Predictions of a model fitted to DFT for real and hypothetical materials (not calculations).

ML-HSE06 run on SnGeTe2 (Pm) finished: estimated E_gap = 0.25 eV